Neither calculated nor measured, every value below is a machine-learned model's estimate of what the named method would find. Some random noise has been added.

[estimated r²SCAN] The interface segregation energy (referenced to the dopant inside the semiconductor, negative if the best interface site attracts it) for the ZrSi/Si (110) interface with manganese at an interstitial site (remark: an idealized interface) is about -2.5 eV.
For the binding energy of the complex (isolated defects minus complex) for neutral defects for the Ca_Ge–V_Si pair in zinc-blende SiGe (an ordered alloy), the estimated HSE value is 3.32 eV.
For the Pt (001)/rutile-type TiO$_{2}$ (100) junction incorporating a sheet density of 1.2e15 oxygen atoms per cm² (remark: not checked against measurements), the estimated r²SCAN interfacial work of separation is 0.04 J m-2.
The estimated HSE data give the complex binding energy for neutral pair from neutral constituents (positive if bound) for a pair made of a substitutional N impurity at the O site and a substitutional N impurity at the O site in baddeleyite (zirconium(IV) oxide) as -0.3 eV.
Applied to Te on Se's site next to interstitial Ru in 2H-WSe2 (P63/mmc), estimated HSE gives the binding energy of the complex for neutral defects (positive = bound) as 0.5 eV.
